Surrogate-model predictions

Within estimated HSE06, the Y-Mn pair (Y(In)–Mn(In)) in indium gallium zinc oxide (P2/m) (modeled as an ordered alloy) (remark: shallow levels aren't counted) is found to have a (2+/+) defect level above the top of the valence band of 0.25 eV. The Li-C pair (Li(Al)–C(O)) in alpha-aluminum(III) oxide (R-3c) was studied in estimated HSE06 (remark: shallow levels aren't counted), where its (0/2-) defect level above the top of the valence band equals 4.1 eV. Within ML-estimated HSE06, the N-Na pair (Nᵢ–Na(C)) in 4H-carborundum (remark: shallow levels aren't counted) is found to have a (+/0) defect level above the top of the valence band of 1.21 eV. The F-Ba pair (F(O)–Ba(Ga)) in monoclinic gallium sesquioxide was studied in surrogate HSE06 (remark: shallow levels aren't counted), where its (+/0) defect level above the top of the valence band equals 0.91 eV. Within ML-estimated HSE06, the Ni-Mo pair (Niᵢ–Mo(S)) in 2H-moly disulfide (remark: shallow levels aren't counted) is found to have a (+/0) defect level above the top of the valence band of 0.74 eV. Within ML-predicted HSE06, the Y-N pair (Y(Zr)–N(O)) in hafnium zirconate (Pc) (modeled as an ordered alloy) (remark: shallow levels aren't counted) is found to have a (+/0) defect level above the top of the valence band of 1.97 eV. Within ML-estimated HSE06, Cd on Zr's site next to a vacancy of O in monoclinic ZrO2 (P21/c) (remark: shallow levels aren't counted) is found to have a (2+/0) defect level above the top of the valence band of 0.82 eV. The vacancy-Sn pair (Vac(Ti)–Sn(Ti)) in tetragonal strontium titanium trioxide (I4/mcm) was studied in ML-HSE06 (remark: shallow levels aren't counted), where its (0/4-) defect level above the top of the valence band equals 1.27 eV. The F-P pair (Fᵢ–P(O)) in monoclinic hafnium(IV) oxide (P2₁/c) was studied in surrogate HSE06 (remark: shallow levels aren't counted), where its (0/2-) defect level above the top of the valence band equals 3.22 eV. The Zn-Sb pair (Znᵢ–Sb(Zn)) in wurtzite zinc monoxide was studied in ML-estimated HSE06 (remark: shallow levels aren't counted), where its (4+/3+) defect level above the top of the valence band equals 0.84 eV. The O-Cu pair (Oᵢ–Cuᵢ) in diamond cubic elemental silicon (Fd-3m) was studied in ML-estimated HSE06 (remark: shallow levels aren't counted), where its (+/0) defect level above the top of the valence band equals 1.07 eV. Within surrogate HSE06, the Si-B pair (Si(P)–B(In)) in zinc-blende indium monophosphide (F-43m) (remark: shallow levels aren't counted) is found to have a (2+/-) defect level above the top of the valence band of 0.05 eV. The Ga-Na pair (Gaᵢ–Na(Ga)) in wurtzite gallium mononitride (P6₃mc) was studied in ML-estimated HSE06 (remark: shallow levels aren't counted), where its (2+/+) defect level above the top of the valence band equals 0.1 eV. As on N's site next to interstitial K in wurtzite AlN (P63mc) was studied in ML-HSE06 (remark: shallow levels aren't counted), where its (2+/+) defect level above the top of the valence band equals 0.81 eV. Within estimated HSE06, the Fe-S pair (Feᵢ–S(C)) in cubic diamond (carbon) (remark: shallow levels aren't counted) is found to have a (0/-) defect level above the top of the valence band of 4.6 eV. Hf on Ge's site next to Zn on Ge's site in α-quartz GeO2 (P3121) was studied in estimated HSE06 (remark: shallow levels aren't counted), where its (+/0) defect level above the top of the valence band equals 0.66 eV.